compound & space group & case & theory & remark & result \\
\hline
orthorhombic Cr5 Ge1 La2 & C222, orthorhombic & - & ML-r2SCAN & - & bulk modulus B 60 GPa \\
Eu3CrBi20I3O36 & P2/m & - & ML-r2SCAN & without LO-TO splitting & highest Γ-point phonon frequency 708 cm⁻¹ \\
rhombohedral Ag5 Mg1 & R32, rhombohedral & - & ML-r2SCAN & - & room-temperature resistivity 3.42 μΩ cm \\
RuGa on AlGaSb2(110) & - & - & ML-r2SCAN & - & interfacial energy γ 0.55 J/m² \\
tetragonal MoSi$_2$(001) contact to half-Heusler VFeSb(110), coincidence cell 2 & - & - & ML-r2SCAN+rVV10 with HSE06 band edges & this method failed a lab check & n-SBH 0.65 eV \\
amorphous Al$_2$O$_3$ covered by crystalline VC & - & - & ML-r2SCAN & a learned potential made the glass; this method failed a lab check & Φ$_m$,eff 4.43 eV \\
rhombohedral In1 K2 Rb6 & R-3, rhombohedral & (11-26) face & ML-r2SCAN+rVV10 & - & γ$_{surf}$ 0.14 J/m² \\
R-3m CuRhO2(01-12) on P41212 SiO2(101), fit 3 & - & - & ML-r2SCAN+rVV10 with HSE06 band edges & - & valence band offset E$_v$(CuRhO$_2$) − E$_v$(SiO$_2$) 2.88 eV \\
cubic Al1 In12 V6 & Im-3, cubic & (100) face & ML-r2SCAN & - & work function φ 4.19 eV \\
trigonal Ge2 In2 S5 & P312, trigonal & - & ML-r2SCAN+rVV10 & - & formation energy from the elements -0.50 eV atom⁻¹ \\
monoclinic RbB$_5$O$_7$(OH)$_2$·H$_2$O & P2$_1$/c, monoclinic & (100) face, from the bulk band edges & ML-r2SCAN+rVV10 & - & ionization potential 7.48 eV \\
trigonal Al1 Ca1 Si2 & P-3m1, trigonal & - & ML-r2SCAN & - & predicted band gap 0.00 eV \\
monolayer ZrSe2 on Re(0001) & - & - & ML-r2SCAN+rVV10 & - & unrelaxed interfacial cleavage energy 1.47 J/m² \\
tetragonal I4 Na1 Nb1 O1 & I4mm, tetragonal & - & ML-r2SCAN+rVV10 & - & effective mass (holes) 0.82 m0 \\
Nb3PTe3 & P63/m & (21-30) surface & ML-PBEsol & - & γ$_{surf}$ 0.99 J/m² \\
amorphous SiO$_2$ covered by largely disordered ScTc & - & - & ML-r2SCAN & a learned potential made the glass; this method failed a lab check & Φ$_m$,eff 3.35 eV \\
junction between ZnS$_{0.1875}$Te$_{0.8125}$ and Al$_{0.5}$Ga$_{0.5}$As$_{0.625}$Sb$_{0.375}$, strained to InP (110) & - & - & ML-HSE06 + spin-orbit coupling & this method failed a lab check & conduction band offset E$_c$(Al$_{0.5}$Ga$_{0.5}$As$_{0.625}$Sb$_{0.375}$) − E$_c$(ZnS$_{0.1875}$Te$_{0.8125}$) -0.21 eV \\
tetragonal Gd2 Sc1 & P4/mmm, tetragonal & - & ML-r2SCAN & - & formation energy from the elements 0.05 eV atom⁻¹ \\
ZrMo$_2$ on 3C-SiC(001) & - & - & ML-r2SCAN with HSE06 band edges & this method failed a lab check & n-SBH 0.42 eV \\
monoclinic C1 Ir6 La2 Sn6 & Pm, monoclinic & - & ML-r2SCAN+rVV10 & - & plasma frequency 3.08 eV \\
TeO$_2$ bilayer & - & - & ML-r2SCAN+rVV10 & this method failed a lab check & work of separation W$_{sep}$ 0.448 J/m² \\
orthorhombic Al3 Ga1 N4 & Pmn2$_1$, orthorhombic & C-on-N substitution & ML-HSE06 & further charges may be stable & (0/+) defect level above the top of the valence band 0.64 eV \\
monoclinic BaRe$_2$O$_8$ (barium perrhenate) & C2/m, monoclinic & - & ML-HSE06 & - & ε$_∞$ 2.90 \\
amorphous Mg$_{0.6}$Hf$_{0.4}$O$_{1.4}$/Ge interface & - & - & ML-r2SCAN with hybrid band edges & a learned potential made the glass; this method failed a lab check & electron tunneling barrier 2.75 eV \\
trigonal La1 Ni2 P1 Sn1 & P312, trigonal & - & ML-r2SCAN & - & predicted band gap 0.00 eV \\
Ca6B5O9F9 & P3m1 & - & ML-r2SCAN & - & ε$_∞$ 2.44 \\
1L-WSe$_2$ on a PtTe electrode & - & - & ML-r2SCAN+rVV10 & - & unrelaxed interfacial cleavage energy 0.33 J/m² \\
hexagonal Mo1 N3 V2 & P6$_3$/mmc, hexagonal & - & ML-r2SCAN & - & rigidity modulus 232 GPa \\
a-Sb$_{68}$Te$_{32}$ & - & - & ML-r2SCAN with HSE06's shift & a learned potential made the glass; this method failed a lab check & predicted Tauc-plot optical bandgap 0.29 eV \\
monoclinic Ag1 Ga1 O1 Te1 & Cc, monoclinic & - & ML-HSE06 with spin-orbit coupling where it matters, averaged at 300 K, over all directions & - & avg. m$_h$* at the HSE06 level 0.50 m0 \\
amorphous SiO$_2$/HfO$_2$ interface modified by an oxide layer of 75 at.% Th and 25 at.% Sr on a cation basis & - & - & ML-r2SCAN & a learned potential made the glass; this method failed a lab check; the HfO2 is largely crystalline & change in threshold voltage -0.614 V \\
rhombohedral Co9 Ti2 Zr1 & R-3m, rhombohedral & (01-18) face & ML-r2SCAN & - & work function φ 4.29 eV \\